According to ML-r2SCAN with HSE06 band edges, Ti₄P₃ in contact with InGaP₂(001) (remark: this method failed a lab check) has an n-type Schottky barrier of 0.84 eV.
According to ML-r2SCAN with HSE06 band edges, V₂H in contact with ZnSe(001) (remark: this method failed a lab check) has an n-type Schottky barrier of 1.12 eV.
At the ML-r2SCAN with HSE06 band edges level, AgZn in contact with ZnO(101̄0) (remark: this method failed a lab check) shows an n-type Schottky barrier of 0.07 eV.
According to ML-r2SCAN with HSE06 band edges, NbIr3 on GaN(0001) (remark: this method failed a lab check) has an n-type Schottky barrier of 1.65 eV.
According to ML-r2SCAN with HSE06 band edges, Y₂C in contact with SiGe(001) (remark: this method failed a lab check) has an n-type Schottky barrier of 0.32 eV.
At the ML-r2SCAN with HSE06 band edges level, LaH₂ in contact with SiGe(110) (remark: this method failed a lab check) shows an n-type Schottky barrier of 0.58 eV.
At the ML-r2SCAN with HSE06 band edges level, TiSb₂ in contact with GaN(101̄0) (remark: this method failed a lab check) shows an n-type Schottky barrier of 0.47 eV.
According to ML-r2SCAN with HSE06 band edges, RhSb in contact with GaAs(110) (remark: this method failed a lab check) has an n-type Schottky barrier of 0.73 eV.